{"compound": "monolayer ZrNCl on ZrSiTe", "method": "ML-r2SCAN+rVV10", "unrelaxed interfacial cleavage energy [J/m^2]": 0.22}
{"compound": "HfMgS3", "space_group": "R-3, no. 148", "system": "(0001) slab", "method": "ML-r2SCAN+rVV10", "surface energy per unit area [J/m^2]": 0.45}
{"compound": "F-43m CdSe(110) on C2/c Rb2PaF7(001), fit 2", "method": "ML-r2SCAN+rVV10 with HSE06 band edges", "valence band offset of CdSe with respect to Rb2PaF7 [eV]": 4.25}
{"compound": "IrO2(101) (rutile type)–Al(111) interface", "method": "ML-r2SCAN+rVV10", "remark": "this method failed a lab check", "interfacial cleavage energy [J/m^2]": 3.87}
{"compound": "ZrThBa2O6", "space_group": "C2/m, no. 12", "method": "ML-r²SCAN", "remark": "without LO-TO splitting", "top zone-centre optical mode [cm-1]": 741}
{"compound": "Ga5Al6La5Si4", "space_group": "Cmcm, no. 63", "method": "ML-r²SCAN", "bulk resistivity at room temperature [uOhm cm]": 65}
{"compound": "InTi11N2", "space_group": "R-3m, no. 166", "method": "ML-r²SCAN", "ħω_p [eV]": 1.79}
{"compound": "amorphous Fe71Ta24W5 alloy", "method": "ML-r²SCAN", "remark": "a learned potential made the glass; the modulus is about 15% above a fully relaxed glass's", "Young's modulus [GPa]": 155}
{"compound": "R-3m KErTe2(0001) grown on P42/mnm SnO2(100), coincidence cell 2", "method": "ML-r2SCAN+rVV10 with HSE06 band edges", "remark": "4f levels left out", "valence band offset of KErTe2 with respect to SnO2 [eV]": 3.57}
{"compound": "AlAgGeO4", "space_group": "I-4, no. 82", "system": "(100) slab, from the bulk band edges", "method": "ML-HSE", "ionization energy [eV]": 8.80}
{"compound": "Zn0.1875Cd0.3125Mg0.5S/InGaP (31.25% In) heterojunction, pseudomorphic on Si0.75Ge0.25(001)", "method": "ML-HSE06 with spin–orbit coupling", "remark": "this method failed a lab check", "valence band offset of Zn0.1875Cd0.3125Mg0.5S with respect to In0.3125Ga0.6875P [eV]": -1.46}
{"compound": "SrCoP2O8", "space_group": "P-1, no. 2", "method": "ML-r2SCAN+U and HSE06", "static ε_r": 11.7}
{"compound": "WSc2C2Se2", "space_group": "I4/mmm, no. 139", "method": "ML-r²SCAN", "G [GPa]": 54}
{"compound": "Fm-3m KF(100) on R-3m BaTiF6(10-10)", "method": "ML-r2SCAN+rVV10 with HSE06 band edges", "valence band offset of KF with respect to BaTiF6 [eV]": 1.72}
{"compound": "Pm-3m PrHg(110)/Pm-3m LaZn(110) interface", "method": "ML-r2SCAN+rVV10", "remark": "this method failed a lab check", "work of separation (WoS) [J/m^2]": 1.86}
{"compound": "Be15Ge16SbP32", "space_group": "P-4, no. 81", "method": "ML-r²SCAN", "G [GPa]": 60}
{"compound": "GaIn2Sc12TeS2", "space_group": "P-3m1, no. 164", "method": "ML-r²SCAN", "formation energy per atom [eV/atom]": -0.84}
{"compound": "Mn6Ti2Mg2S13", "space_group": "P-1, no. 2", "method": "ML-HSE", "predicted band gap E_g [eV]": 0.42}
{"compound": "amorphous Y48Mg43As9 oxide", "method": "ML-r²SCAN", "remark": "a learned potential made the glass", "energy of formation per atom [eV/atom]": -3.17}
{"compound": "a-Y0.61Si0.39O0.975N0.48", "method": "an ML model of a learned potential", "ρ [g/cc]": 4.42}
{"compound": "OsK2CsO4", "space_group": "I-4m2, no. 119", "system": "F(O), in the growth that favours it most", "method": "ML-r2SCAN with HSE06 band edges", "remark": "further charges may be stable", "formation energy with the Fermi level at midgap [eV]": 1.28}
{"compound": "ZnZrSc", "space_group": "I4mm, no. 107", "system": "(110) slab", "method": "ML-r²SCAN", "surface energy per unit area [J/m^2]": 1.50}
{"compound": "Ba2Ge", "space_group": "Pnma, no. 62", "system": "K(Ba)", "method": "ML-r2SCAN with HSE06 band edges", "remark": "further charges may be stable", "(0/1−) defect level above the top of the valence band [eV]": 0.00}
{"compound": "Ho4Ba3O9", "space_group": "Immm, no. 71", "system": "(001) slab", "method": "ML-r²SCAN", "surface energy per unit area [J/m^2]": 1.08}
{"compound": "ZnCdSe (87.5% Zn)/HgMgS (25% Hg) heterojunction, pseudomorphic on ZnSe(001)", "method": "ML-HSE06 with spin–orbit coupling", "remark": "this method failed a lab check", "conduction band offset of Hg0.25Mg0.75S with respect to Zn0.875Cd0.125Se [eV]": -0.23}
{"compound": "monolayer ZrSe3 on CoSi2(110)", "method": "ML-r2SCAN+rVV10", "unrelaxed interfacial cleavage energy [J/m^2]": 1.29}
{"compound": "Cr3Cu6P2Pt9", "space_group": "P-6m2", "system": "(0001) surface", "method": "ML-r²SCAN", "r²SCAN adsorption energy of H [eV]": -0.51}
{"compound": "ScMgRbBr6", "space_group": "P-31c, no. 163", "method": "ML-r2SCAN+rVV10", "conduction-band effective mass [m_e]": 19.2}
{"compound": "La4Si3Al5", "space_group": "P21/m, no. 11", "system": "(112) slab", "method": "ML-r²SCAN", "workfunction [eV]": 3.54}
{"compound": "Sc5SiS4", "space_group": "I4/m, no. 87", "system": "(001) slab", "method": "ML-r²SCAN", "workfunction [eV]": 3.05}
{"compound": "CuRhV6", "space_group": "Pm-3, no. 200", "system": "(100) slab", "method": "ML-r²SCAN", "surface energy per unit area [J/m^2]": 2.77}
{"compound": "β-Ga2O3/β-Al1.5Ga0.5O3 on β-Ga2O3(010)", "method": "an ML model of a dielectric-dependent hybrid with spin–orbit coupling", "remark": "this method failed a lab check", "valence band offset of β-Ga2O3 with respect to β-Al1.5Ga0.5O3 [eV]": 0.13}